Approximate values from a learned model for possibly hypothetical materials:

[an ML model of a dielectric-dependent hybrid with spin–orbit coupling] β-Al0.25In0.25Ga1.5O3/β-Al1.5In0.25Ga0.25O3 on β-Al0.75Ga1.25O3(−201) (remark: this method failed a lab check): hole barrier from the first layer into the second = 0.3 eV
[an ML model of a dielectric-dependent hybrid with spin–orbit coupling] potassium niobate/BaZrxTi1−xO3 (x = 0.5) on YScO3(001) (remark: this method failed a lab check): hole barrier from the first layer into the second = 0.1 eV
[an ML model of a dielectric-dependent hybrid with spin–orbit coupling] KNbO3/PbHf0.5Ti0.5O3 on SrTiO3(001) (remark: this method failed a lab check): hole barrier from the first layer into the second = -1.1 eV
[an ML model of a dielectric-dependent hybrid with spin–orbit coupling] β-Ga2O3/β-AlGaO3 on β-Al0.75In0.25GaO3(−201) (remark: this method failed a lab check): hole barrier from the first layer into the second = 0.2 eV
[an ML model of a dielectric-dependent hybrid with spin–orbit coupling] YGaO3/lanthanum aluminate on NdGaO3(001) (remark: this method failed a lab check): hole barrier from the first layer into the second = -0.2 eV
[an ML model of a dielectric-dependent hybrid with spin–orbit coupling] SrZrxSn1−xO3 (x = 0.25)/potassium tantalate on SrTiO3(001) (remark: this method failed a lab check): hole barrier from the first layer into the second = -0.3 eV
[an ML model of a dielectric-dependent hybrid with spin–orbit coupling] YScO3/NaTaO3 on LaScO3(001) (remark: this method failed a lab check): hole barrier from the first layer into the second = 0.0 eV
[an ML model of a dielectric-dependent hybrid with spin–orbit coupling] β-Al0.5In0.25Ga1.25O3/β-(AlxGa1−x)2O3 (x = 0.625) on β-Al0.75In0.25GaO3(001) (remark: this method failed a lab check): hole barrier from the first layer into the second = 0.3 eV
[an ML model of a dielectric-dependent hybrid with spin–orbit coupling] β-(AlxGa1−x)2O3 (x = 0.375)/β-AlGaO3 on β-AlIn0.25Ga0.75O3(−201) (remark: this method failed a lab check): hole barrier from the first layer into the second = 0.1 eV
[an ML model of a dielectric-dependent hybrid with spin–orbit coupling] YScO3/SrHf0.5Ti0.5O3 on Ba0.5Pb0.5SnO3(001) (remark: this method failed a lab check): hole barrier from the first layer into the second = 0.2 eV
[an ML model of a dielectric-dependent hybrid with spin–orbit coupling] β-(AlxGa1−x)2O3 (x = 0.25)/β-Al1.25In0.25Ga0.5O3 on β-Al0.75In0.5Ga0.75O3(−201) (remark: this method failed a lab check): hole barrier from the first layer into the second = 0.2 eV
[an ML model of a dielectric-dependent hybrid with spin–orbit coupling] NaTa0.5Sb0.5O3/BaSnO3 on AgNb0.75Sb0.25O3(001) (remark: this method failed a lab check): hole barrier from the first layer into the second = 0.0 eV
[an ML model of a dielectric-dependent hybrid with spin–orbit coupling] LaAl0.25In0.75O3/Ba0.5Ca0.5ZrO3 on PbSnO3(001) (remark: this method failed a lab check): hole barrier from the first layer into the second = 0.7 eV
[an ML model of a dielectric-dependent hybrid with spin–orbit coupling] β-AlInxGa1−xO3 (x = 0.5)/β-(InxGa1−x)2O3 (x = 0.125) on β-Ga2O3(−201) (remark: this method failed a lab check): hole barrier from the first layer into the second = 0.1 eV
[an ML model of a dielectric-dependent hybrid with spin–orbit coupling] strontium hafnate/potassium niobate on PbSnO3(001) (remark: this method failed a lab check): hole barrier from the first layer into the second = -0.7 eV
[an ML model of a dielectric-dependent hybrid with spin–orbit coupling] KNbO3/PbTi0.75Ge0.25O3 on KSbO3(001) (remark: this method failed a lab check): hole barrier from the first layer into the second = -1.0 eV
[an ML model of a dielectric-dependent hybrid with spin–orbit coupling] β-Al0.25In0.25Ga1.5O3/β-(AlxGa1−x)2O3 (x = 0.25) on β-Ga2O3(010) (remark: this method failed a lab check): hole barrier from the first layer into the second = -0.1 eV
[an ML model of a dielectric-dependent hybrid with spin–orbit coupling] NaTaxSb1−xO3 (x = 0.25)/lanthanum gallate on NaNbO3(001) (remark: this method failed a lab check): hole barrier from the first layer into the second = -0.7 eV
[an ML model of a dielectric-dependent hybrid with spin–orbit coupling] β-AlxIn1−xGaO3 (x = 0.75)/β-(AlxGa1−x)2O3 (x = 0.75) on β-Al0.75Ga1.25O3(001) (remark: this method failed a lab check): hole barrier from the first layer into the second = 0.3 eV
[an ML model of a dielectric-dependent hybrid with spin–orbit coupling] LaAlxSc1−xO3 (x = 0.5)/sodium tantalate on GdScO3(001) (remark: this method failed a lab check): hole barrier from the first layer into the second = 0.1 eV
[an ML model of a dielectric-dependent hybrid with spin–orbit coupling] β-AlIn0.5Ga0.5O3/β-Al1.25In0.25Ga0.5O3 on β-Ga2O3(010) (remark: this method failed a lab check): hole barrier from the first layer into the second = 0.1 eV
[an ML model of a dielectric-dependent hybrid with spin–orbit coupling] calcium stannate/KNbxSb1−xO3 (x = 0.5) on Sr0.5Ca0.5Zr0.5Ti0.5O3(001) (remark: this method failed a lab check): hole barrier from the first layer into the second = -0.4 eV
[an ML model of a dielectric-dependent hybrid with spin–orbit coupling] β-Al0.5In0.25Ga1.25O3/β-(AlxGa1−x)2O3 (x = 0.375) on β-In2O3(010) (remark: this method failed a lab check): hole barrier from the first layer into the second = 0.1 eV
[an ML model of a dielectric-dependent hybrid with spin–orbit coupling] La0.5Bi0.5Sc0.5In0.5O3/KTaxNb1−xO3 (x = 0.5) on CaHfO3(001) (remark: this method failed a lab check): hole barrier from the first layer into the second = 0.8 eV
[an ML model of a dielectric-dependent hybrid with spin–orbit coupling] Ca0.5Pb0.5SnO3/BaHf0.25Ge0.75O3 on PrScO3(001) (remark: this method failed a lab check): hole barrier from the first layer into the second = 0.7 eV
[an ML model of a dielectric-dependent hybrid with spin–orbit coupling] β-AlInxGa1−xO3 (x = 0.25)/β-(InxGa1−x)2O3 (x = 0.125) on β-Al0.25Ga1.75O3(010) (remark: this method failed a lab check): hole barrier from the first layer into the second = 0.0 eV
[an ML model of a dielectric-dependent hybrid with spin–orbit coupling] β-(AlxGa1−x)2O3 (x = 0.625)/β-(AlxGa1−x)2O3 (x = 0.25) on β-Ga2O3(001) (remark: this method failed a lab check): hole barrier from the first layer into the second = -0.2 eV
[an ML model of a dielectric-dependent hybrid with spin–orbit coupling] β-Al1.25In0.25Ga0.5O3/β-(AlxIn1−x)2O3 (x = 0.75) on β-Al1.5In0.5O3(001) (remark: this method failed a lab check): hole barrier from the first layer into the second = 0.0 eV
[an ML model of a dielectric-dependent hybrid with spin–orbit coupling] β-AlxIn1−xGaO3 (x = 0.75)/β-(AlxIn1−x)2O3 (x = 0.75) on β-Ga2O3(010) (remark: this method failed a lab check): hole barrier from the first layer into the second = 0.3 eV
[an ML model of a dielectric-dependent hybrid with spin–orbit coupling] sodium antimonate/PbZrxSn1−xO3 (x = 0.5) on Ca0.5Pb0.5Sn0.5Ti0.5O3(001) (remark: this method failed a lab check): hole barrier from the first layer into the second = -1.4 eV
[an ML model of a dielectric-dependent hybrid with spin–orbit coupling] β-Al1.25Ga0.75O3/β-Al1.5Ga0.5O3 on β-Ga2O3(010) (remark: this method failed a lab check): hole barrier from the first layer into the second = 0.1 eV
[an ML model of a dielectric-dependent hybrid with spin–orbit coupling] SrxPb1−xSnO3 (x = 0.5)/lead zirconate on KNbO3(001) (remark: this method failed a lab check): hole barrier from the first layer into the second = -0.3 eV